These calculated values have been blurred a little, so none is exact.

With approximate r2SCAN with HSE06 band edges, the electron barrier for Pd₂Si on top of GaN (0001̄) (remark: this method failed its lab check) is about 2.26 eV.
System: BaSi on top of AlN (0001̄) (remark: this method failed its lab check); functional: approximate r2SCAN with HSE06 band edges; electron barrier: about 2.68 eV.
Turning to Ni₃B on top of diamond (100) (remark: this method failed its lab check), the approximate r2SCAN with HSE06 band edges electron barrier amounts to 4.3 eV.
In this work, the electron barrier for PdAs₂ (100) on an InGaAs₂ (100) [zincblende (110)] substrate (remark: this method failed a lab check: a barrier's change between two metals on one substrate) at the approximate r2SCAN+rVV10 with HSE06 band edges level is about -0.10 eV.
Our approximate r2SCAN with hybrid band edges estimate of the electron barrier for amorphous Be0.8In0.2O1.1 on GaN (remark: a learned potential made the glass; this method failed a lab check: barrier for electrons) is about 1.16 eV.
